Machine-learning estimates, not calculations

MgO, migration of the $\mathrm{Br_{O}}$–$\mathrm{Vac_{O}}$ pair, q = +1; ML-HSE06 hybrid DFT; migration barrier 4.72 eV
Si in Fd-3m, Ge migration by the interstitial mechanism, diamond-cubic, charge -2; ML-estimated r2SCAN meta-GGA; migration barrier 0.81 eV
GaSb, interstitial Zr diffusion, q = +2; ML-predicted HSE06 hybrid DFT; migration barrier 1.67 eV
Y$_{3}$Al$_{5}$O$_{12}$ in Ia$\bar{3}$d, migration of the $\mathrm{C_{O}}$–$\mathrm{Vac_{O}}$ pair, garnet, q = +2; estimated r2SCAN meta-GGA; migration barrier 1.6 eV
LiTaO3 in R3c, Co migration by the interstitial mechanism, rhombohedral, charge +1; ML-predicted HSE06 hybrid DFT; migration barrier 1.2 eV
Y$_{2}$O$_{3}$ in Ia$\bar{3}$, interstitial B diffusion, bixbyite, q = -1; ML-estimated r2SCAN meta-GGA; migration barrier 1.96 eV
TiC in Fm$\bar{3}$m, migration of the $\mathrm{Be_{C}}$–$\mathrm{Vac_{C}}$ pair, rock-salt; surrogate r2SCAN meta-GGA; migration barrier 4.08 eV
SiC in P6$_{3}$mc, migration of the $\mathrm{Zr_{C}}$–$\mathrm{Vac_{C}}$ pair, 4H, q = 0; ML-predicted r2SCAN meta-GGA; migration barrier 5.14 eV